Hf11.7Sr9.9Nb7.1Si6.7O64.5 glass by ML-r2SCAN with HSE06's shift (remark: a learned potential made the glass; this method failed a lab check) -> estimated Tauc bandgap E_g 4.73 eV
Mg3Al14O24 (magnesium aluminum oxide) (No. 8), oxygen monovacancy by ML-hybrid DFT (HSE06) (remark: further charges may be stable) -> donor level (0/+) above E_v 3.77 eV
orthorhombic MgB4 (100)/SiC (100) [F-43m] by ML-r2SCAN+rVV10 (remark: this method failed a lab check) -> work of separation W_sep 3.38 J m-2
LiYb7Ir8F48 (lithium ytterbium iridium fluoride) (No. 1) by ML-DFT (r2SCAN) -> estimated E_gap 0.00 eV
Nb-Zr-Ga compound Nb2Zr3Ga (No. 194), (20-21) slab by ML-DFT (r2SCAN) -> surface energy γ 1.91 J m-2
Hg2Ru2Se7 (mercury ruthenium selenide) (No. 227) by ML-DFT (r2SCAN) -> ΔE_f -0.23 eV per atom
W-Co compound W7Co6 (No. 166) by ML-DFT (r2SCAN) -> shear modulus G 134 GPa
Rh2AuSn4 (R-3m) by ML-DFT (r2SCAN) -> intraband plasma frequency 5.72 eV
α-In2Se3 monolayer (tetrahedral In down)/Ru (0001) by ML-r2SCAN+rVV10 -> work per unit area to rigidly separate the interface 2.20 J m-2
interface between MgRh and H-terminated diamond (001) by ML-r2SCAN with HSE06 band edges (remark: this method failed a lab check) -> n-type Schottky barrier height 4.53 eV
Mg2V7Ga7SnIr8 (P-62m) by ML-DFT (r2SCAN) -> intraband plasma frequency 1.81 eV
Fdd2 Y3Ge5(001) on P4/nmm BaHfN2(001) by ML-r2SCAN+rVV10 (remark: this method failed a lab check) -> work of separation W_sep 1.31 J m-2
Ba-Pd-Pt-Zn compound BaPdPtZn2 (No. 129) by ML-DFT (r2SCAN) -> estimated E_gap 0.00 eV
Mg4CdO5 (magnesium cadmium oxide) (No. 87) by ML-DFT (r2SCAN) -> hole effective mass 1.28 m0
a-Y0.7La0.3O1.09N0.27/GaSb heterojunction by ML-r2SCAN with hybrid band edges (remark: a learned potential made the glass; this method failed a lab check) -> conduction-edge offset (Y0.7La0.3O1.09N0.27 minus GaSb) 1.61 eV
ScTaO4 (Pnc2), neutral O vacancy, O-rich by ML-DFT (r2SCAN) -> formation enthalpy 6.78 eV